Estimated by a model fitted to DFT

Task: estimate the surrogate r2SCAN+rVV10 result for Re(0001) on B2O3(01−11) (trigonal boria structure) (remark: this method failed a lab check: a work of adhesion's change between two substrates).
Answer: work of separation 0.59 J/m²

Q: What does surrogate r2SCAN+rVV10 give for I41/amd GdVO4(100) on F-43m LiZnN(110)?
A: The work of separation is 0.92 J/m².

Q: What does surrogate r2SCAN+rVV10 give for the tetragonal Pt2Si (100)/orthorhombic ZrGe2 (001) interface?
A: The work of separation is 2.54 J/m².

Q: What does surrogate r2SCAN+rVV10 give for the cubic ZnTe (100)/half-Heusler LiAlSi (110) interface?
A: The work of separation is 0.68 J/m².

Task: estimate the surrogate r2SCAN+rVV10 result for Fm-3m TbTe(100) on C2/m CuAl(11-2).
Answer: work of separation 1.29 J/m²

Q: What does surrogate r2SCAN+rVV10 give for the bcc Cr (100)/rhombohedral NaYS2 (0001) interface (remark: this method failed a lab check: work of separation)?
A: The work of separation is 0.45 J/m².

Task: estimate the surrogate r2SCAN+rVV10 result for Imma BaAg2(011) on Pnma K2SO4(001) (remark: this method failed a lab check: work of separation).
Answer: work of separation 0.51 J/m²

Task: estimate the surrogate r2SCAN+rVV10 result for the delafossite PtCoO2 (0001)/tetragonal CdSnAs2 (110) interface (remark: this method failed a lab check: work of separation).
Answer: work of separation 3.64 J/m²

Task: estimate the surrogate r2SCAN+rVV10 result for the orthorhombic CoB (210)/body-centered cubic Ta (110) interface.
Answer: work of separation 5.22 J/m²

Q: What does surrogate r2SCAN+rVV10 give for the orthorhombic VB (010)/cubic GaN (110) interface (remark: this method failed a lab check: work of separation)?
A: The work of separation is 3.66 J/m².

Task: estimate the surrogate r2SCAN+rVV10 result for the tetragonal NbAs (001)/hexagonal AuSn (10-10) interface.
Answer: work of separation 2.76 J/m²

Q: What does surrogate r2SCAN+rVV10 give for Im-3m V(110) on R-3m Ba3Nb2O8(0001) (remark: this method failed a lab check: work of separation)?
A: The work of separation is 0.35 J/m².

Task: estimate the surrogate r2SCAN+rVV10 result for Pmmn Cu3Sn(100) on C2/m Ca3V2O8(100) (remark: this method failed a lab check: work of separation).
Answer: work of separation 0.62 J/m²

Task: estimate the surrogate r2SCAN+rVV10 result for the cubic TiRu (110)/cubic AlP (100) interface (remark: this method failed a lab check: work of separation).
Answer: work of separation 2.88 J/m²

Task: estimate the surrogate r2SCAN+rVV10 result for the CsCl-type TiRe (110)/GdFeO3-type SrRuO3 (100) interface.
Answer: work of separation 3.68 J/m²

Q: What does surrogate r2SCAN+rVV10 give for P21/m MoTe2(001) on P6/mmm LaGa2(10-12)?
A: The work of separation is 1.13 J/m².